Properties predicted by machine learning for known or invented materials.

ML-r²SCAN+rVV10 run on lanthanum disilicate (001) (P2₁/c) covered by ScAlN₂ (100) (Pmc2₁) [wurtzite (11-20)] finished: interface dipole = -0.16 eV
ML-r²SCAN+rVV10 run on Re(0001) on Y2O3(110) (bixbyite structure) (remark: this method failed a lab check) finished: Young–Dupré contact angle = 125 degrees
ML-r2SCAN run on intermetallic Li₃Cu₅Rh₆ (Pmmn) finished: current spin polarization = 16 %
ML-r²SCAN shifted to the HSE06 gap run on potassium manganese hydride K₃Mn₂H₉ (R-3c) finished: birefringence Δn at long wavelengths = 0.33
ML-r2SCAN run on Bi₂FZn₄Sn₃ (P-4m2) finished: ε2^inter(1.25 eV) = 29.1
ML-r²SCAN+rVV10 run on copper gold fluoride CuAu₂F₁₂ (P-4m2) finished: effective hole mass along the crystallographic c axis = 9.0 mₑ
ML-r²SCAN+rVV10 run on potassium thallium osmium chloride KTl₂OsCl₈ (P2/m) finished: energy of the next same-spin conduction band above the lowest conduction band = 0.10 eV
ML-r²SCAN + SOC run on thallium indium rubidium fluoride TlIn₂RbF₆ (R-3) finished: conduction-band spin-splitting constant α = 0.0000 eV Å